Neural-network predictions for known or invented materials (not first-principles results).

Within ML-r2SCAN, amorphous Si$_{0.68}$Y$_{0.17}$Sr$_{0.15}$O$_{1.77}$ (remark: a learned potential made the glass) is found to have a static dielectric constant ε$_0$ of 7.5.

La$_6$AgMg$_5$ [Cmmm, #65] was studied in ML-r2SCAN, where its estimated E$_g$ equals 0.0 eV.